Compound	Space group	Case	Theory	Remark	Result
BiIn3Te6	P21/m	Sm on In's site, in the growth that favours it most	ML-r2SCAN+rVV10 with HSE06 band edges	further charges may be stable	formation energy with Fermi level in mid gap 0.53 eV
InAlTe5 (indium aluminum telluride)	#82	-	ML-r2SCAN+rVV10	-	formation energy -0.34 eV/atom
Fm-3m MgO(100) on Immm Rb2PtS2(011)	-	-	ML-r2SCAN+rVV10 with HSE06 band edges	-	valence offset (film less substrate) -2.22 eV
Ca3O12Rh2Si3	#230	-	ML-DFT-HSE06	-	electronic permittivity 3.73
TbTaO4	P21/c	(011) surface	ML-DFT-r2SCAN	4f levels left out	ionization potential 7.20 eV
ordered SnZr0.75Ti0.25O3	#160	Sb at the Sn position (Sb_Sn), at the defect's most favorable μ limit	ML-r2SCAN with HSE06 band edges	further charges may be stable	formation energy with Fermi level in mid gap 0.39 eV
ordered Sr0.4Ca0.6Nb2O6	#2	neutral vacancy on the O sublattice (V_O), O-rich conditions	ML-DFT-r2SCAN	-	formation energy 4.95 eV
Bi impurity in Ag at T = 550 K	-	-	ML-DFT-r2SCAN	-	free energy of segregation to grain boundaries -0.33 eV
Hf6Al5Pd5	P42/n	-	ML-DFT-r2SCAN	-	mean linear thermal expansion at 300 K 8.7 ppm/K
NiO24P6Sb3	#11	-	ML-r2SCAN+U+rVV10	-	electron effective mass 5.5 m_e
Ga0.0625Al0.9375N–Ga0.8125In0.1875N heterointerface on GaN(0001)	-	-	ML-HSE06 + spin-orbit coupling	this method failed a lab check	hole barrier from the first layer into the second -0.74 eV
P61 In2Se3(10-10) on Fm-3m HoN(100)	-	-	ML-r2SCAN+rVV10 with HSE06 band edges	4f levels left out	valence offset (film less substrate) -0.74 eV